A fitted model's guesses (not simulated directly):

SnNiMnBaSe₄ (P2₁/c); ML-DFT (r2SCAN); B/G ratio 2.23
Os₂SnEu₂Na₄K₂Br₂₂ (P1̄); ML-r²SCAN+rVV10; density 4.45 g/cm³
Si₂ON₂ (Cmc2₁), interstitial H; ML-r²SCAN, against HSE06's band edges; deepest defect transition level, from the nearer of the VBM and CBM 2.85 eV
ScAuCuPt (Pmmm); ML-DFT (r2SCAN); Poisson's ratio (μ) 0.350
AgPd6Bi (P4/mmm); ML-DFT (r2SCAN); CIELAB lightness L* 82.9
ordered CrMnRuGe₀.₅Si₀.₅ (P4̄m2); ML-DFT (r2SCAN); reflectance at 450 nm 50.6 %
C₂H₂Ni₃I₂In₃ (P2/c); ML-r²SCAN+rVV10; energy of formation including the spin-orbit interaction -0.11 eV/atom
RaSr2As2 (P-3m1), at 300 K; ML-r²SCAN+rVV10; lattice contribution to the thermal conductivity with 100 nm grains 1.42 W/(m·K)
AuZnPt₂Mg₄ (R3̄m); ML-DFT (r2SCAN); atomic volume 16.3 A^3/atom
Pu₄PCl₅ (C2/m); ML-r²SCAN+rVV10; energy of formation including the spin-orbit interaction -2.06 eV/atom
ordered Ti₀.₇₅Zr₀.₂₅ (I4/mmm); ML-DFT (r2SCAN); AU 0.64
ZnSm₃Ge₃Si₂ (P6̄2m); ML-DFT (r2SCAN); elastic modulus 103 GPa
GaScO3 (C2/m), at 300 K; ML-DFT (r2SCAN); median mean free path (MFP) of heat-conducting phonons 76 nm
InCuTlLiS₄ (I4̄); ML-DFT (r2SCAN); Poisson's ratio (μ) 0.328
Sc₃BiS₆ (R3); ML-r²SCAN+rVV10 and r²SCAN; electron polaron mass 1.70 m_e
Mo₂B₂O₉ (C2); ML-r²SCAN and HSE06; largest longitudinal piezoelectric charge coefficient 11.3 pC/N